- lanthanum yttrium gallium nitride (LaYGaN3) [C2/c, #15], at 300 kelvin: ML-r2SCAN isotopically pure lattice thermal conductivity 3.9 W/(m·K)
- Ba8CoGeSe10 [I4], Se migration by the vacancy mechanism, charge: -2, path: the easiest: ML-r2SCAN+rVV10 on a learned potential's paths migration energy 1.18 eV